Surrogate-model predictions

| formula | symmetry | case | functional | remark | result |
|---|---|---|---|---|---|
| rutile SnO2 | P42/mnm | substitutional C on the O site in the first coordination shell of one Co atom in an interstitial position | estimated HSE06 | shallow levels aren't counted | ε(+3/+1) referenced to the valence band edge 1.84 eV |
| α-Al2O3 | - | C on the Al sublattice paired with Fe on the Al sublattice at nearest-neighbour distance | surrogate HSE06 | shallow levels aren't counted | +1/0 ionization level above the VBM 3.5 eV |